Estimated by a model fitted to DFT

At the ML-r2SCAN+rVV10 level, I4/mmm TiH2(112) on a P-3m1 Tm2O2S(01-11) substrate (remark: this method failed a lab check: work of separation) shows a work per unit area to separate the interface into two free surfaces of 1.67 J m⁻².
According to ML-r2SCAN+rVV10, Im-3m Ta(110) on a Pnma CaH2(001) substrate (remark: this method failed a lab check: work of separation) has a work per unit area to separate the interface into two free surfaces of 1.63 J m⁻².
At the ML-r2SCAN+rVV10 level, P4/mmm CoPt(101) on R-3m RbNdS2(0001) (remark: this method failed a lab check: work of separation) shows a work per unit area to separate the interface into two free surfaces of 0.41 J m⁻².
At the ML-r2SCAN+rVV10 level, Im-3m Na(110) on a P6/mmm La10Si8O3(10-10) substrate shows a work per unit area to separate the interface into two free surfaces of 0.88 J m⁻².
At the ML-r2SCAN+rVV10 level, Fm-3m PbF2(111) on a R3c BaB2O4(11-20) substrate shows a work per unit area to separate the interface into two free surfaces of 0.84 J m⁻².
At the ML-r2SCAN+rVV10 level, P63/mmc Mg(10-10) on a Pnma Ru2Si(100) substrate shows a work per unit area to separate the interface into two free surfaces of 3.39 J m⁻².
According to ML-r2SCAN+rVV10, Fm-3m PbS(100) on P21/c As2Se3(010) has a work per unit area to separate the interface into two free surfaces of 0.33 J m⁻².